## Ca3Sn4 (space group Cmcm), (001) surface
ML-DFT (r2SCAN) results
surface energy: 0.6 J/m²

## Cs2 S4 W1 (111) surface (space group #62)
ML-r2SCAN+rVV10 results
surface energy: 0.2 J/m²

## Al2 Pt1 Th1 (130) surface (space group #63)
ML-DFT (r2SCAN) results
surface energy: 1.5 J/m²

## Ho2Th6Zr3Sn2O25 (space group Pc)
ML-DFT (r2SCAN) results
hole mass: 4 m_e

## melt-quenched amorphous Al$_{78}$N$_{22}$ (ρ = 2.269 g/cm³)
ML-r2SCAN+rVV10 results
remark: a learned potential made the glass
formation energy: -0.4 eV/atom

## Cd3 O4 Sr1 (space group #8)
ML-DFT (r2SCAN) results
mean lattice thermal conductivity with one isotope of each element at 300 K by the Boltzmann equation in r2SCAN: 5 W/(m K)

## Br2 Fe2 N2 O13 (space group #58)
ML-r2SCAN+U results
estimated band gap: 2.5 eV

## In$_{x}$Ga$_{1-x}$As (x = 0.3125)/Ge grown on Si(001)
ML-HSE06+SOC results
remark: this method failed a lab check
hole barrier from the first layer into the second: -0.4 eV

## Ce(IO3)3 (space group I41/a)
ML-DFT (r2SCAN) results
electronic permittivity by r2SCAN: 4.2

## Cu2MgGeSe2S2 (space group C2), (001) surface, from the bulk band edges
ML-DFT (r2SCAN) results
ionization potential: 5.1 eV

## O15 Pt1 V9 (100) surface (space group #2)
an ML model of the study of adsorption in HSE06 (starting from r2SCAN+rVV10's structures) results
adsorption energy of CO by HSE06: -1.3 eV

## La3AsTe2 (space group Immm)
ML-r2SCAN+rVV10 results
energy of formation: -1.9 eV per atom

## cubic MgRh$_{2}$O$_{4}$(100) on orthorhombic BaTiO$_{3}$(010)
ML-r2SCAN+rVV10 with HSE06 band edges results
valence offset (film less substrate): 1.2 eV

## C16 Ca1 Hf31 N16 (11$\bar{2}$0) surface (space group #160)
ML-DFT (r2SCAN) results
work function: 3.2 eV

## melt-quenched amorphous Se$_{25}$Sb$_{24}$S$_{51}$
ML-hybrid DFT (HSE06) results
remark: a learned potential made the glass
estimated gap without tail states: 1.8 eV

## melt-quenched amorphous 58.6HfO$_{2}$-36.6SiO$_{2}$-4.7Ta$_{2}$O$_{5}$ (mol%)
ML-r2SCAN+rVV10 results
remark: a learned potential made the glass
density: 6.6 g/cm³